Properties predicted by machine learning for possibly hypothetical materials (not simulated directly)

Formula & Symmetry & Functional & Result \\
\hline
La$_{2}$V$_{2}$Al & C2/c & ML-r²SCAN & heat of formation 0.0 eV per atom \\
Cr$_{15}$N$_{16}$ & Cm & ML-r²SCAN & shear elastic modulus 179 GPa \\